Learned estimates of DFT results for real and hypothetical materials (not calculations).

Crystal  Symmetry  Theory  Result
AtBrCa  C2/m  ML-r2SCAN shifted to the HSE06 gap + SOC  long-wavelength refractive index 1.9
BrH<sub>28</sub>O<sub>12</sub>Sb  I-4  ML-r2SCAN+rVV10  cohesive energy 3.5 eV atom⁻¹
VIn3Pt6Au6  Ibam  ML-DFT-r2SCAN  largest sphere-integrated spin magnetic moment 1.9 μB
BMg<sub>2</sub>Ru<sub>2</sub>Si<sub>2</sub>  C2/m  ML-DFT-r2SCAN  lowest principal unscreened plasma frequency 2.7 eV
scandium niobate  Pmn2<sub>1</sub>  ML-DFT-r2SCAN  hydrostatic bulk modulus 168 GPa
Cr<sub>4</sub>Pd<sub>3</sub>Ru  I4/mmm  ML-DFT-r2SCAN  magnetic transition temperature (MFA) 1491 K
Ga<sub>5</sub>Pd<sub>4</sub>Ru  P4/mmm  ML-DFT-r2SCAN  DOS at the Fermi level 0.30 per eV per atom
Sr3Sc3Ge2SbO14  P321  ML-DFT-r2SCAN  average phonon frequency 357 cm-1